## interface of Al<sub>0.125</sub>Ga<sub>0.875</sub>As<sub>0.375</sub>Sb<sub>0.625</sub> with GaAs, pseudomorphic on InP(001)
ML-HSE06 + spin-orbit coupling results
remark: this method failed a lab check
CBO (GaAs − Al<sub>0.125</sub>Ga<sub>0.875</sub>As<sub>0.375</sub>Sb<sub>0.625</sub>): -0.41 eV

## interface of GaAsP (P fraction 0.1875) with GaAsP (P fraction 0.75), pseudomorphic on In<sub>0.3125</sub>Ga<sub>0.6875</sub>As(110)
ML-HSE06 + spin-orbit coupling results
remark: this method failed a lab check
CBO (GaAs<sub>0.25</sub>P<sub>0.75</sub> − GaAs<sub>0.8125</sub>P<sub>0.1875</sub>): 0.16 eV

## In0.9375Ga0.0625As/In0.0625Ga0.9375As0.3125Sb0.6875 on GaSb(001)
ML-HSE06 + spin-orbit coupling results
remark: this method failed a lab check
CBO (In<sub>0.0625</sub>Ga<sub>0.9375</sub>As<sub>0.3125</sub>Sb<sub>0.6875</sub> − In<sub>0.9375</sub>Ga<sub>0.0625</sub>As): 0.52 eV

## interface of In<sub>0.8125</sub>Ga<sub>0.1875</sub>As<sub>0.5625</sub>P<sub>0.4375</sub> with In<sub>0.375</sub>Al<sub>0.375</sub>Ga<sub>0.25</sub>As, pseudomorphic on GaAs(001)
ML-HSE06 + spin-orbit coupling results
remark: this method failed a lab check
CBO (In<sub>0.375</sub>Al<sub>0.375</sub>Ga<sub>0.25</sub>As − In<sub>0.8125</sub>Ga<sub>0.1875</sub>As<sub>0.5625</sub>P<sub>0.4375</sub>): 0.40 eV

## Ge/In0.125Al0.875P on In0.625Al0.375P(001)
ML-HSE06 + spin-orbit coupling results
remark: this method failed a lab check
CBO (In<sub>0.125</sub>Al<sub>0.875</sub>P − Ge): -0.12 eV

## GaAs/GaAs0.0625P0.9375 on AlAs0.1875P0.8125(001)
ML-HSE06 + spin-orbit coupling results
remark: this method failed a lab check
CBO (GaAs<sub>0.0625</sub>P<sub>0.9375</sub> − GaAs): 0.02 eV

## Cd0.75Mg0.25Se/GaSb on ZnTe(001)
ML-HSE06 + spin-orbit coupling results
remark: this method failed a lab check
CBO (GaSb − Cd<sub>0.75</sub>Mg<sub>0.25</sub>Se): 0.48 eV

## Al0.4375Ga0.5625As0.6875P0.3125/GaP on InP(001)
ML-HSE06 + spin-orbit coupling results
remark: this method failed a lab check
CBO (GaP − Al<sub>0.4375</sub>Ga<sub>0.5625</sub>As<sub>0.6875</sub>P<sub>0.3125</sub>): -0.25 eV

## interface of GeSn (Sn fraction 0.0625) with AlAsP (P fraction 0.6875), pseudomorphic on GaAs(110)
ML-HSE06 + spin-orbit coupling results
remark: this method failed a lab check
CBO (AlAs<sub>0.3125</sub>P<sub>0.6875</sub> − Ge<sub>0.9375</sub>Sn<sub>0.0625</sub>): -0.09 eV

## interface of InP with HgCdS (Hg fraction 0.0625), pseudomorphic on GaSb(110)
ML-HSE06 + spin-orbit coupling results
remark: this method failed a lab check
CBO (Hg<sub>0.0625</sub>Cd<sub>0.9375</sub>S − InP): -0.05 eV

## interface of ZnMgS (Zn fraction 0.0625) with Al<sub>0.9375</sub>Ga<sub>0.0625</sub>As<sub>0.375</sub>P<sub>0.625</sub>, pseudomorphic on GaAs(110)
ML-HSE06 + spin-orbit coupling results
remark: this method failed a lab check
CBO (Al<sub>0.9375</sub>Ga<sub>0.0625</sub>As<sub>0.375</sub>P<sub>0.625</sub> − Zn<sub>0.0625</sub>Mg<sub>0.9375</sub>S): -0.34 eV

## In0.1875Ga0.8125As0.1875P0.8125/Al0.875Ga0.125As on GaAs0.75P0.25(001)
ML-HSE06 + spin-orbit coupling results
remark: this method failed a lab check
CBO (Al<sub>0.875</sub>Ga<sub>0.125</sub>As − In<sub>0.1875</sub>Ga<sub>0.8125</sub>As<sub>0.1875</sub>P<sub>0.8125</sub>): -0.19 eV

## In0.625Ga0.375Sb/Zn0.375Cd0.625Te on MgSe0.3125Te0.6875(110)
ML-HSE06 + spin-orbit coupling results
remark: this method failed a lab check
CBO (Zn<sub>0.375</sub>Cd<sub>0.625</sub>Te − In<sub>0.625</sub>Ga<sub>0.375</sub>Sb): 0.51 eV

## interface of InAlAs (In fraction 0.125) with SiGe (Ge fraction 0.375), pseudomorphic on InP<sub>0.5625</sub>Sb<sub>0.4375</sub>(001)
ML-HSE06 + spin-orbit coupling results
remark: this method failed a lab check
CBO (Si<sub>0.625</sub>Ge<sub>0.375</sub> − In<sub>0.125</sub>Al<sub>0.875</sub>As): -0.74 eV

## interface of InAsP (P fraction 0.6875) with InAlAs (In fraction 0.375), pseudomorphic on InP(110)
ML-HSE06 + spin-orbit coupling results
remark: this method failed a lab check
CBO (In<sub>0.375</sub>Al<sub>0.625</sub>As − InAs<sub>0.3125</sub>P<sub>0.6875</sub>): 0.46 eV

## Al0.0625Ga0.9375As/In0.0625Ga0.9375As on In0.215Ga0.785As(001)
ML-HSE06 + spin-orbit coupling results
remark: this method failed a lab check
CBO (In<sub>0.0625</sub>Ga<sub>0.9375</sub>As − Al<sub>0.0625</sub>Ga<sub>0.9375</sub>As): -0.11 eV